According to ML-r²SCAN+rVV10, the cubic LaSe(100)/cubic LaB6(111) interface (remark: this method failed a lab check) has an ideal work of separation (W_sep) of 1.21 J m⁻².
At the ML-HSE06 level, Rh6Zr3TeO18 (P1) shows an estimated bandgap of 1.93 eV.
According to ML-HSE06, Rb2Cu2US4 (C2/m) has an estimated bandgap of 1.92 eV.
At the ML-r²SCAN+rVV10 level, the cubic HfRu(110)/bcc Na(100) interface (remark: this method failed a lab check) shows an ideal work of separation (W_sep) of 1.37 J m⁻².
At the ML-r²SCAN+rVV10 with HSE06 band edges level, Fm-3m CaF2(111) on Pnma SrTa2O6(100) shows a VBO (film relative to the substrate) of -1.87 eV.
According to ML-r²SCAN, tetragonal La3VInN4 (P4/nmm) has a formation energy of -1.31 eV atom⁻¹.
At the ML-r²SCAN+rVV10 level, a Ti2CCl2 contact to MoSi2N4 monolayer shows an unrelaxed work of separation W_sep of 0.29 J m⁻².
According to ML-r²SCAN, the (100) surface of KCo2O5 (C2/m) has a vacuum work function of 3.88 eV.
At the ML-r²SCAN level, the YGa6–AlN(0001) interface shows an areal energy density of the interface of 1.53 J m⁻².
At the ML-DD-RSH-CAM level, Al substituting for Zn (AlZn) in tetragonal Cs3ZnH5 (I4/mcm) (remark: further charges may be stable) shows a (+1/0) defect level above the top of the valence band of 4.19 eV.
At the ML-r²SCAN level, Al2AsSCl (Pmm2) shows a r2SCAN electronic dielectric constant of 4.69.
According to ML-r²SCAN+rVV10 with HSE06 band edges, a trigonal SnS2(0001)/orthorhombic ZnSiN2(100) heterostructure has a VBO (film relative to the substrate) of -0.20 eV.
At the ML-optB86b-vdW level, trigonal CaAuCl (P-3m1) shows an estimated bandgap of 0.23 eV.
At the ML-r²SCAN+rVV10 level, a (100) slab of monoclinic Ca12As5N2 (C2/m) shows an E_surf of 0.65 J m⁻².
At the ML-r²SCAN level, Ca2TaN3 (Cmcm) shows a modulus of rigidity (G) of 45.4 GPa.
According to ML-HSE06 + spin-orbit coupling, the Ge/Ge0.0625Si0.9375 heterojunction, (001) orientation, at the in-plane lattice constant of Si0.125Ge0.875 (remark: this method failed a lab check) has a CBO (second layer relative to the first layer) of -0.71 eV.
According to ML-PBEsol, orthorhombic EuHf12Al3Ge6 (Immm) has a B0 of 120 GPa.
According to ML-r²SCAN, hexagonal Si3As2O9 (P63/m) has an estimated bandgap of 5.43 eV.
At the ML-r²SCAN level, ZnInAlO4 (R3m) shows a modulus of rigidity (G) of 72 GPa.
At the ML-HSE06 level, Mn2Pd3Au3 (Immm) shows an estimated bandgap of 0.00 eV.
According to ML-r²SCAN+rVV10, trigonal La14Zr3Co7P8 (P-3m1) has an ωp of 1.65 eV.
According to ML-r²SCAN+rVV10, In4Fe2O9 (C2/m) has a B0 of 173 GPa.
According to ML-r²SCAN+rVV10, melt-quenched amorphous Se-Ge-In (38 at.% Ge and 21 at.% In, balance Se) (remark: a learned potential made the glass) has a formation energy per atom (E_form) of -0.22 eV atom⁻¹.
At the ML-r²SCAN level, a (100) slab of orthorhombic CdTa2O6 (cadmium metatantalate) (Imm2) (from the bulk band edges) shows a VBM depth below vacuum of 7.21 eV.